Estimates from a network trained on simulations for known or invented materials

Formula & Space group & Case & Theory & Remark & Result \\
\hline
interface of NaSbO3 with SrHf0.25Ti0.75O3 grown on GdScO3(001) & - & - & an ML model of a dielectric-dependent hybrid+SOC & this method failed a lab check & hole barrier from the first layer into the second -0.72 eV \\
InZr2TiN5 & Cmc2_1, no. 36 & - & ML-r2SCAN & - & energy of formation -1.31 eV per atom \\
Ca3Ni2Pt3 & P-62m, no. 189 & - & ML-r2SCAN & - & estimated band gap 0.00 eV \\
Ba2Ag5Sn3 & Pna2_1, no. 33 & - & ML-r2SCAN+rVV10 & - & energy of formation -0.35 eV per atom \\
CsDyS2 & R-3m, no. 166 & cesium vacancy (VCs), at the defect's most favorable μ limit & ML-r2SCAN+rVV10 with HSE06 band edges & further charges may be stable & formation energy with Fermi level in mid gap 0.00 eV \\
Ti4Sn11WO32 & Fmm2, no. 42 & - & ML-r2SCAN and HSE06 & - & static permittivity 18.3 \\
TlIn7Te8Se4 & P1 & (101) surface & ML-r2SCAN & - & surface energy 0.30 J/m² \\
La3Ga5SnO14 & P321, no. 150 & Ga and Sn on each other's sites, charge: 0 & ML-r2SCAN & - & energy to exchange two nearby atoms 0.60 eV \\
BaCaDy4O8 & Pmc2_1, no. 26 & - & ML-PBE0 & - & electronic permittivity 3.76 \\
(010)-oriented In2WN2 surface & Pmm2, no. 25 & - & ML-r2SCAN & - & surface energy 0.32 J/m² \\
Ba3ReAs3O & Pnma, no. 62 & - & ML-r2SCAN+rVV10 & - & mean electron mass 1.41 electron masses \\
interface of ZnCdSe (43.75% Zn) with In0.375Al0.625As0.5Sb0.5 grown on GaAs(001) & - & - & ML-HSE06+SOC & this method failed a lab check & hole barrier from the first layer into the second -1.29 eV \\
ZnCoSi2O6 & C2/c, no. 15 & neutral oxygen vacancy (VO), O-rich growth conditions & ML-r2SCAN & - & defect formation energy 5.29 eV \\
Ca2GdCrAgF12 & Pmm2, no. 25 & - & ML-r2SCAN & - & energy of formation -3.46 eV per atom \\
Ra2Cd2CuO5 & Pmn21 & - & ML-PBEsol+U & without LO-TO splitting & top optical phonon 550 cm⁻¹ \\
amorphous SiO2–HfO2 dielectric stack incorporating a layer of Cs–Ti–O with cation fractions of 75% Cs and 25% Ti & - & - & ML-r2SCAN & a learned potential made the glass; this method failed a lab check; the HfO2 is largely crystalline & threshold shift -1.722 V \\
Tl2UI2Br4 & C2 & - & ML-r2SCAN+U+rVV10 & - & hole mass 6.8 m_e \\
Mg2Nb2O7 & P-1 & - & ML-r2SCAN & - & mean electron mass 4.5 electron masses \\
Cs2CdSn & Cmcm & temperature: 300 & ML-r2SCAN+rVV10 & - & mean lattice thermal conductivity with one isotope of each element at 300 K by the Boltzmann equation in r2SCAN 0.49 W/(m K) \\
non-crystalline Al0.5La0.4Ta0.1O1.6 & - & - & ML-r2SCAN+rVV10 & a learned potential made the glass & density 5.25 g/cm³ \\
(110)-oriented GeSi surface & F-43m, no. 216 & - & an ML model of the study of adsorption in HSE06 (starting from r2SCAN's structures) & - & adsorption energy of S by HSE06 -0.89 eV \\
non-crystalline Zr0.59Hf0.21La0.2O1.9 & - & - & ML-r2SCAN+rVV10 & a learned potential made the glass & Young's modulus 125 GPa \\
SrMg3Si2 & C2/m & - & ML-r2SCAN & - & shear modulus 34.4 GPa \\
EuCr2Sn2 & I4/mmm, no. 139 & - & ML-PBEsol & - & resistivity at 300 K 47 μΩ cm \\